Approximate values from a learned model for real and hypothetical materials

## O<sub>7</sub>Ra<sub>2</sub>V<sub>2</sub> in Imma
ML-r2SCAN meta-GGA results
hole polaron mass: 11 m_e

## Gd<sub>2</sub>O<sub>12</sub>W<sub>3</sub> in P2/c
ML-r2SCAN meta-GGA results
hole polaron mass: 16 m_e

## CsLi3O2 in C2/m
ML-r2SCAN meta-GGA results
hole polaron mass: 11 m_e

## CsSe<sub>3</sub>YZn in Cmcm
ML-r2SCAN+rVV10 and r2SCAN results
hole polaron mass: 1.1 m_e

## PRhSSe<sub>3</sub> in P1
ML-r2SCAN+rVV10 and r2SCAN results
hole polaron mass: 1.0 m_e

## BaIn<sub>2</sub>La<sub>2</sub>Te<sub>7</sub> in Cm
ML-r2SCAN meta-GGA results
hole polaron mass: 0.7 m_e

## N<sub>7</sub>Si<sub>4</sub>SrY in P6<sub>3</sub>mc
ML-r2SCAN meta-GGA results
hole polaron mass: 3.6 m_e

## Hf<sub>2</sub>S<sub>6</sub>Th in P-31m
ML-r2SCAN meta-GGA results
hole polaron mass: 1.2 m_e